At the ML-r²SCAN+rVV10 level, orthorhombic AlTaO4 (001) deposited on cubic Li2S (111) shows an interface dipole Δ of 1.07 eV.